Calculated results with some random noise added

Compound & Case & Functional & Remark & Position of the +4/0 level above the VBM [eV] \\
\hline
monoclinic HfO2 & C on O's site next to interstitial Cu & approximate HSE06 & the host may rearrange around C_O–Cu_i(+4); a level of C_O–Cu_i may be missing & 2.45 \\